Estimates, from a fitted model

# ML-estimated Debye temperature [K]; ML-estimated formation enthalpy [eV/atom]; ML-estimated thermal conductivity [W/(cm K)]
CuNb₂Mo 312 -0.01 0.298
YbInCu 218 -0.38 0.257
As₆Co₂₀Er₃ 346 -0.35 0.0486
Tb₃P₀.₂₅Sb₀.₇₅Se₆ 227 -1.63 0.0071
SiAu₃ 160 -0.03 0.295
Ta₂GaPb 206 -0.03 0.111
Ag0.89Au0.11 220 -0.02 2.99
PrGa₃ (#221) 273 -0.61 0.265
Sn₄BiSbIr₂Pd 212 -0.38 0.063
Pb₀.₈Sn₀.₂Se₀.₃₈Te₀.₆₂ 176 -0.39 0.0098
BaRu₂Ga₁₀ 287 -0.36 0.059
LuSc₂Sn 267 -0.58 0.135
ZrRe1.6Os0.4 305 -0.38 0.120
PCu 346 -0.13 0.180
NbSi₂IrAl₄ 415 -0.54 0.171
LaNiAl2 342 -0.58 0.191
Fe₀.₃₂Cu₀.₆₈ 350 0.08 0.86
ZrSiPt2 270 -1.07 0.085
La₀.₇₈Y₀.₂₂Cu₂ 201 -0.20 0.196
Mn3SnC0.2N0.8 356 -0.28 0.052
ZrGaAg₂ 235 -0.33 0.280
HfPPb 202 -0.80 0.113
Zr₀.₁₅Ta₀.₈₅ 244 -0.02 0.253
CaSiIr 278 -0.84 0.164